Machine-learning estimates, not calculations

When Cu on Hf's site next to S on O's site in monoclinic HfO2 (P21/c) is calculated with surrogate HSE06 (remark: shallow levels aren't counted), the transition level above valence band (+5/+3) is 1.07 eV.